AlGa₄Sb₅ [R3m], vanadium dopant on a gallium site, in the growth that favours it most / ML-r2SCAN+rVV10 with HSE06 band edges (remark: further charges may be stable) / defect formation energy of the +2 charge state for EF at the valence band edge 2.42 eV
LiAsTeO₆ [P-42₁m] / ML-r2SCAN shifted to the HSE06 gap / theoretical maximum power conversion efficiency of a 0.5 μm thick solar cell from direct absorption 0.5 %
Si₀.₂₅Ge₀.₇₅/Si₀.₃₄₃₇₅Ge₀.₆₅₆₂₅ heterostructure, (110) orientation, at the in-plane lattice constant of InP / ML-HSE06 + spin-orbit coupling / predicted Eg(Si₀.₂₅Ge₀.₇₅) 0.317 eV
PdBaO₃ [Cmcm] / ML-r2SCAN shifted to the HSE06 gap / refractive index n (λ = 589 nm) 2.64
Li₄Cs₆BrCl₉ [C2] / ML-r2SCAN+rVV10 / c-axis electron effective mass 0.46 m₀
non-crystalline SiO₂-ZrO₂-Sc₂O₃ (26.5 mol% ZrO₂ and 5.8 mol% Sc₂O₃, balance SiO₂) / ML-r2SCAN+rVV10 (remark: a learned potential made the glass) / mean bond distance 1.827 angstrom
Ag₂Sc₅La₅S₁₆ [Cc] / ML-r2SCAN / hole-polaron mass m_pol 1.52 m₀
NbAlP [Pnma] / ML-r2SCAN / optical reflectivity R at 650 nm 47.9 %
Pt3Sn(111) on YB6(111) (calcium hexaboride structure) / ML-r2SCAN+rVV10 / film–substrate separation 1.81 angstrom
Cr₆BC₃ [P2₁/m] / ML-r2SCAN / visible light transmittance of a 10 nm film 17.3 %
Rb2CaWO2(PO4)2 [C2] / ML-r2SCAN / net spin moment 0.000 μB/atom
Fe₂TaNb₃ [P4/mmm] / ML-r2SCAN / crystal binding energy relative to isolated atoms 6.05 eV per atom
Cr₃TiNa₂As₈ [Pmna] / ML-r2SCAN / Ranganathan–Ostoja-Starzewski anisotropy index 1.05
Ba9YCa2 [P4/mmm] / ML-r2SCAN / mean atomic volume 51.6 A^3/atom
Zr5Tl4C4 [P-3m1] / ML-PBEsol / modulus of elasticity 137 GPa
CdCs₃Cl₅ [I4/mcm] / ML-r2SCAN+rVV10 / phonon free energy Fph(1000 K) -557 meV/atom
mercuric bromide [C2/c] / ML-HSE06 / predicted direct band gap 3.16 eV
In₃Pd₂MgCa₂ [P2/m] / ML-r2SCAN / mean atomic volume 22.8 A^3/atom
ZrMnTeO₆ [P-31c] / ML-r2SCAN / valence band DOS mass 11.9 m₀
Rh₂Ru₆Ir₁₂Sn₉Ni₃ [Pca2₁] / ML-r2SCAN / position of the lowest plasmon resonance 20.6 eV
Rh₇RuInZr₆Mg₇ [P1] / ML-r2SCAN / interband contribution to ε2 at 0.75 eV 51
Fe₁₃Pt₄La₃ [Pm-3n] / ML-r2SCAN / elastic tensor component C12 105 GPa
In₄Si₃Ir₂I₂₄ [R-3], (0001) facet, from the bulk band edges / ML-r2SCAN+rVV10 / EA 4.73 eV
La5Al11O24 [P1] / ML-r2SCAN / valence band DOS mass 9.4 m₀